# Machine-learning estimates

Calculations on the HfO2/largely disordered Lu3Ni interface with ML-r2SCAN (remark: a learned potential made the glass) yield an ideal work of separation with unrelaxed surfaces of 4.47 J/m2.
Calculations on the HfSiO4/crystalline Ru interface, interfacial oxygen 7 nm⁻² with ML-r2SCAN (remark: a learned potential made the glass) yield an ideal work of separation with unrelaxed surfaces of 0.75 J/m2.
With ML-r2SCAN, we obtain for crystalline NbV on amorphous Al2O3 (remark: a learned potential made the glass) an ideal work of separation with unrelaxed surfaces of 3.47 J/m2.
With ML-r2SCAN, we obtain for the Al2O3/HfTi interface, interfacial oxygen 4.5 nm⁻² (remark: a learned potential made the glass) an ideal work of separation with unrelaxed surfaces of 2.98 J/m2.
Calculations on the ZrO2/largely disordered Os3Ca interface with ML-r2SCAN (remark: a learned potential made the glass) yield an ideal work of separation with unrelaxed surfaces of 3.86 J/m2.
Calculations on the HfO2/Mn3Al interface with ML-r2SCAN (remark: a learned potential made the glass) yield an ideal work of separation with unrelaxed surfaces of 2.27 J/m2.
Calculations on Ta3Ru on amorphous Al2O3 with ML-r2SCAN (remark: a learned potential made the glass) yield an ideal work of separation with unrelaxed surfaces of 2.92 J/m2.
Calculations on the HfSiO4/crystalline RhTiN2 interface, interfacial oxygen 2 nm⁻² with ML-r2SCAN (remark: a learned potential made the glass) yield an ideal work of separation with unrelaxed surfaces of 2.03 J/m2.